C12H20Ge2O2 (P21/c, no. 14) by ML-r2SCAN+rVV10 -> hole mass 5.7 m_e
ZrPb2Au6O15 (P-31c) by ML-r2SCAN+rVV10 -> hole mass 3.4 m_e
CsGaAu2I6Br (P1) by ML-r2SCAN+rVV10 -> hole mass 1.45 m_e
Gd2O2(CN2) (P-3m1, no. 164) by ML-r²SCAN -> hole mass 3.5 m_e